Approximate values from a learned model for real and hypothetical materials:

crystal	symmetry	theory	least unscreened plasma energy over polarisations [eV]
tetragonal CaIr<sub>2</sub>Al<sub>9</sub>	I4<sub>1</sub>/amd, no. 141	ML-r²SCAN	2.15
orthorhombic BaLa<sub>2</sub>Rh<sub>9</sub>	Imm2, no. 44	ML-r²SCAN	2.66
tetragonal RuNiRh<sub>4</sub>Al<sub>2</sub>	P4/mmm, no. 123	ML-r²SCAN	2.74
tetragonal Pd<sub>3</sub>Mn<sub>2</sub>Ru	P4/mmm, no. 123	ML-r²SCAN	2.83
rhombohedral SbAu<sub>4</sub>Ga<sub>2</sub>	R-3m, no. 166	ML-r²SCAN	5.97
Y4Hf3Fe2Ni2Sn	P-6m2	ML-r²SCAN	1.43
tetragonal BaSm<sub>10</sub>Bi<sub>8</sub>Pt<sub>2</sub>	P4/nmm, no. 129	ML-r²SCAN	0.96
tetragonal La<sub>2</sub>Pd<sub>3</sub>ZnAs<sub>4</sub>	P-4m2, no. 115	ML-r²SCAN	2.17
CaRh5Sb2	Immm	ML-r²SCAN	3.27
orthorhombic Mo<sub>12</sub>PtSc<sub>3</sub>	Pmmm, no. 47	ML-r²SCAN	2.94
monoclinic Sc<sub>7</sub>Ge<sub>4</sub>	C2/m, no. 12	ML-r²SCAN	1.41
tetragonal LaScMgGe<sub>2</sub>	I-4m2, no. 119	ML-r²SCAN	2.12
CaMg3NbCu4	P-31m	ML-r²SCAN	2.67
orthorhombic Sr<sub>2</sub>Ni<sub>5</sub>Ca<sub>5</sub>	Pmmm, no. 47	ML-r²SCAN	2.12
orthorhombic CoIn<sub>2</sub>Te<sub>4</sub>	Cmmm, no. 65	ML-r²SCAN	1.41
CaLaAlGe3Mo2	Amm2	ML-r²SCAN	1.88